| crystal | symmetry | system | functional | surface energy [J/m2] |
|---|---|---|---|---|
| CaTaSbO$_6$ | Pna2$_1$, orthorhombic | (320) surface | ML-r2SCAN meta-GGA | 1.3 |